Estimated by a model fitted to DFT

C (Fd-3m), Cl atom at an interstitial site beside As substituting for C | estimated HSE06 (remark: shallow levels aren't counted) | +2/+1 charge-state transition energy above the VBM 1.66 eV
Y2O3 (Ia-3), S migration by the interstitial mechanism, bixbyite, charge +2 | ML-estimated r2SCAN | migration enthalpy 1.56 eV
HfO2 (Pca21), first-neighbour pair formed by one W atom in place of a host Hf atom and Mo at a site normally held by Hf | ML-estimated HSE06 (remark: shallow levels aren't counted) | +3/+2 ionization level above the VBM 2.73 eV
orthorhombic Si2N2O, Ni_i defect and a vacancy left by a missing N atom side by side | ML-predicted HSE06 | energy gain upon v_N(0) + Ni_i(0) → v_N–Ni_i(0) 2.21 eV
fluorite CeO2, Sc on Ce's site next to interstitial C | surrogate HSE06 | binding energy with pair and constituents neutral 3.01 eV
3C-GaP, O_P substitutional defect paired with Hf substituting for Ga at nearest-neighbour distance | ML-estimated HSE06 | pair binding energy (Hf_Ga(+1) + O_P(-1) → Hf_Ga–O_P(0)) 1.28 eV
4H-SiC, Be on Si's site next to Ti on C's site | estimated HSE06 (remark: shallow levels aren't counted) | +1/0 charge-state transition energy above the VBM 0.46 eV
crystalline InGaZnO4, with Ga and Zn ordered in rows, Mg on Zn's site next to Na on In's site | ML-predicted HSE06 | equilibrium binding energy at mid-gap -0.01 eV
sapphire (Al2O3), V_O-Co_i complex | surrogate HSE06 (remark: shallow levels aren't counted) | transition level for +2/+1 relative to the VBM 3.72 eV
zinc-blende GaSb (F-43m), Ga substituting for Sb paired with a Ge atom occupying a Ga site | ML-predicted HSE06 | complex binding energy for total charge -1 0.84 eV
β-Ga2O3, first-neighbour pair formed by a single C atom replacing O and substitutional Fe on the Ga site | ML-HSE06 (remark: shallow levels aren't counted) | E_C − ε(+3/0) 1.68 eV
garnet Y3Al5O12, diffusing S interstitials in charge state 0 | ML-r2SCAN | energy barrier for diffusion (excluding formation) 0.85 eV
c-In2O3, Be on In's site next to Si on In's site | ML-HSE06 | binding energy (attraction positive) for Be_In(-1) + Si_In(+1) → Be_In–Si_In(0) 0.64 eV
monoclinic ZrO2, nearest-neighbour configuration of Ti substituting for Zr and C at a site normally held by Zr | surrogate HSE06 | energy released by the reaction C_Zr(-2) + Ti_Zr(-1) → C_Zr–Ti_Zr(-3) 0.15 eV
GaN (P63mc), substitutional K on the Ga sublattice diffusing with a Ga vacancy with charge -5, wurtzite | estimated r2SCAN | hopping barrier for long-range diffusion 2.46 eV
silicon, Zr(i) in charge state 0 | estimated r2SCAN | kinetic barrier to long-range diffusion 2.18 eV
InGaAs2 (P-4m2), mobile interstitial B in charge state -1, ordered zinc-blende | estimated HSE06 | hopping barrier for long-range diffusion 1.03 eV
orthorhombic NiSi, Ni-site C with an adjacent Ni vacancy | ML-predicted r2SCAN | migration enthalpy 2.02 eV
WSe2, interstitial F [+1], bulk 2H | ML-HSE06 | migration barrier 1.76 eV
bixbyite Sc2O3, Sn_int [0] | estimated HSE06 | energy barrier for diffusion (excluding formation) 1.19 eV
zinc-blende CdTe, Ca_Cd-F_i complex | ML-predicted HSE06 | energy released by the reaction Ca_Cd(0) + F_i(+1) → Ca_Cd–F_i(+1) 0.28 eV
α-quartz SiO2 (P3221), single H interstitial next to the V_O defect | ML-HSE06 | neutral complex dissociation energy 1.08 eV
bcc Nb, Al_Nb bound to a nearest-neighbour Nb vacancy | ML-estimated r2SCAN | migration barrier 0.98 eV
wurtzite BeO, substitutional B on the Be sublattice paired with Si replacing a Be atom | surrogate HSE06 | pair binding energy at total charge -1 1.56 eV